monolayer MoS2 on Ga(010); ML-r²SCAN+rVV10; unrelaxed work of separation: 0.5 J/m²
monolayer PbI2 on NbN(100); ML-r²SCAN+rVV10; unrelaxed work of separation: 1.0 J/m²
1L-BiOBr/PtTe₂ interface; ML-r²SCAN+rVV10; unrelaxed work of separation: 0.2 J/m²
1L-SnSe₂/Al(111) interface; ML-r²SCAN+rVV10; unrelaxed work of separation: 4.9 J/m²
monolayer InSe on MoSi2(110); ML-r²SCAN+rVV10; unrelaxed work of separation: 0.8 J/m²
1L-MoSSe (Se side down)/Ti₂CCl₂ interface; ML-r²SCAN+rVV10; unrelaxed work of separation: 0.3 J/m²
1L-ZrS₂/Au(111) interface; ML-r²SCAN+rVV10; unrelaxed work of separation: 0.6 J/m²
1L-PtS₂/CuZn(110) interface; ML-r²SCAN+rVV10; unrelaxed work of separation: 1.0 J/m²